Formula  Symmetry  Method  Remark  Estimated band gap [eV]
Fe$_5$Sr$_3$Cs$_2$Si$_6$O$_{22}$  P1  ML-r2SCAN+U  -  1.28
CaRa$_2$TeO$_5$  P$\bar{3}$m1  ML-r2SCAN  -  2.13
Tb$_2$S$_3$ (terbium sulfide)  Cm  ML-r2SCAN+rVV10  4f levels left out  1.37
Cu$_2$Ni$_9$Pd intermetallic  P4/mmm  ML-r2SCAN  -  0.00
Zn2PuO2(PO4)2  C2/m  ML-r2SCAN  -  1.47
Tb8Cu3S16  P1  ML-r2SCAN+rVV10  4f levels left out  0.00
MoW$_2$Se$_3$S$_3$  Cmc2$_1$  ML-r2SCAN+rVV10  -  1.03
VNi15Bi4  P4/mmm  ML-r2SCAN  -  0.00